Estimates, from a fitted model

compound | ML-estimated bulk modulus K [GPa]
Ni$_{2}$Mo$_{3}$C$_{0.34}$N$_{0.66}$ 343
Sc$_{5}$Se$_{6}$ [C2/m] 72
PrMgSe$_{3}$ 59
Zr3Te 106
HfTiNbPt 174
AlAu9 158
CrSRh 134
CaSr$_{2}$O$_{3}$ 97
Sc$_{2}$HgO$_{4}$ 159
Ga$_{2}$Nb 130
C$_{9}$Sb 91
Cd$_{2}$Re$_{2}$Ag$_{2}$As$_{4}$O$_{19}$ 63
La$_{2}$HfO$_{5}$ 131
Zr$_{0.81}$Ti$_{0.19}$N 238
YBS3 65
CeCdPO 86
ScSi$_{3}$ 102
YAlNi$_{2}$ 101
Ir$_{2}$SC 216
BaZnAsCl 43.5
Cd₄Zn₃KP₅ 55
Lu$_{2}$Ge$_{3}$ 90
Fe$_{5}$NO$_{10}$ [P2$_{1}$/c] 146
Tl1.83Cd0.17Mn2O7 200